Values estimated by a neural network for materials that may not exist:

[ML-r2SCAN+rVV10 with HSE06 band edges] Ni (001) deposited on CaF2 (111): n-SBH = 3.7 eV
[an ML model of a dielectric-dependent hybrid with spin–orbit coupling] β-Al0.5In0.5GaO3/β-Al1.25In0.5Ga0.25O3 heterostructure, (−201) orientation, at the in-plane lattice constant of β-Al0.25Ga1.75O3 (remark: this method failed a lab check): electron barrier from β-Al0.5In0.5GaO3 into β-Al1.25In0.5Ga0.25O3 = 0.5 eV